K₂Be₅As₄ (Cmcm, #63) by ML-r²SCAN+rVV10 → E_form -0.43 eV/atom
SrFe₂Co (I4/mmm, #139), (101) surface by ML-r²SCAN → surface energy per unit area 0.85 J m⁻²
LaSmTa2O8 (C2) by ML-HSE → ε(0) 19.9
NbSi₂ (P6₄22, #181), silicon–niobium anti-site defect pair, charge: 0 by ML-r²SCAN → antisite pair formation energy (nearby sites) 4.94 eV